Surrogate-model predictions

## rhombohedral LiTaO3, B(i), q = +1
estimated r2SCAN results
migration barrier: 1.22 eV

## bcc W, P_W–V_W complex
estimated r2SCAN results
migration enthalpy: 1.96 eV

## Si in Fd-3m, migration of interstitial magnesium, diamond-cubic, charge 0
ML-predicted r2SCAN results
migration barrier: 1.2 eV

## ZrO2 in P21/c, Ag_int with charge 0, monoclinic
ML-estimated HSE06 results
activation energy for migration: 1.96 eV

## TiC in Fm-3m, Ag migration by the vacancy mechanism, rock-salt, on Ti's site, paired with a vacancy of Ti
estimated r2SCAN results
hopping barrier for long-range diffusion: 4.98 eV

## C in Fd-3m, iron migration by the interstitial mechanism, diamond-cubic, charge +1
ML-predicted r2SCAN results
activation energy for migration: 1.83 eV

## CaF2 in Fm-3m, interstitial tantalum diffusion, fluorite-type, charge +5
ML-r2SCAN results
energy barrier for diffusion (excluding formation): 3.34 eV

## 4H-SiC, Na on C moving with a neighbouring V_C in the +1 charge state
ML-predicted r2SCAN results
migration barrier: 4.89 eV

## BeO, diffusing Ru interstitials in the +3 charge state, wurtzite
ML-predicted r2SCAN results
migration energy: 2.26 eV

## Si2N2O, B on interstitial sites [+1], orthorhombic
ML-predicted r2SCAN results
rate-limiting migration barrier: 1.52 eV

## La2O3, interstitial Ta atom in the +5 charge state, hexagonal
ML-predicted HSE06 results
kinetic barrier to long-range diffusion: 1.77 eV

## Ga2O3 in C2/m, La on the Ga site paired with a Ga vacancy with charge -3, β-phase
ML-HSE06 results
kinetic barrier to long-range diffusion: 2.49 eV

## WSe2 in P63/mmc, Cr interstitial in the +3 charge state, bulk 2H
surrogate r2SCAN results
kinetic barrier to long-range diffusion: 1.26 eV

## MoS2 in P63/mmc, H in interstitial configuration in charge state -1, bulk 2H
surrogate r2SCAN results
migration barrier: 0.53 eV

## GeO2 in P3121, -2 state of C on interstitial sites, α-quartz
ML-estimated r2SCAN results
migration barrier: 1.95 eV

## InP, interstitial vanadium diffusion, net charge +4
ML-r2SCAN results
migration barrier: 1.93 eV

## SnO2 in P42/mnm, diffusing Ge interstitials, q = +4, rutile
ML-predicted HSE06 results
long-range migration barrier: 0.49 eV

## α-quartz SiO2, interstitial Al in charge state 0
ML-r2SCAN results
kinetic barrier to long-range diffusion: 1.13 eV

## zinc-blende ZnSe, -1 state of the interstitial Au atom
ML-estimated r2SCAN results
migration barrier: 0.73 eV

## Al2O3 in R-3c, interstitial Mg atoms in the 0 charge state, corundum
ML-r2SCAN results
activation energy for migration: 1.79 eV

## CdTe in F-43m, Ge migration by the interstitial mechanism, zinc-blende, charge 0
ML-r2SCAN results
migration barrier: 0.5 eV

## GaAs in F-43m, Mn atom at an interstitial site in the 0 charge state, zinc-blende
estimated r2SCAN results
rate-limiting migration barrier: 0.59 eV

## HfSiO4, mobile interstitial Fe, q = +1, zircon-type
estimated HSE06 results
diffusion barrier: 0.54 eV

## Y2O3 in Ia-3, Te migration by the interstitial mechanism, bixbyite, charge -2
ML-predicted HSE06 results
migration barrier: 1.58 eV

## AlAs, N_As-V_As pair with charge +3, zinc-blende
ML-HSE06 results
migration barrier: 2.2 eV

## InGaZnO4 in P2/m, migration of interstitial S, ordered crystalline, charge -2
surrogate r2SCAN results
long-range migration barrier: 1.23 eV

## GaP, substitutional Cd on the Ga sublattice diffusing with a Ga vacancy in the -4 charge state, zinc-blende
ML-predicted r2SCAN results
rate-limiting migration barrier: 2.12 eV

## zinc-blende ZnTe, Sr in interstitial configuration with charge +2
ML-estimated HSE06 results
rate-limiting migration barrier: 1.19 eV

## litharge-type SnO, interstitial Mg atoms, q = +2
estimated r2SCAN results
activation energy for migration: 0.68 eV

## Pt, interstitially diffusing F, fcc
estimated r2SCAN results
rate-limiting migration barrier: 1.06 eV

## wurtzite GaN, +3 state of Br in interstitial configuration
estimated HSE06 results
long-range migration barrier: 1.48 eV

## Mo in Im-3m, H hopping via vacancies, bcc, on Mo's site, paired with a vacancy of Mo
ML-predicted r2SCAN results
long-range migration barrier: 0.95 eV